La2PSe(10-14) surface (R-3m) was studied in ML-RPBE, where its adsorption energy of N by RPBE equals 0.19 eV.
BaIn2SnN4(010) surface (Pmn21) was studied in ML-r2SCAN, where its adsorption energy of CO by r2SCAN equals -1.19 eV.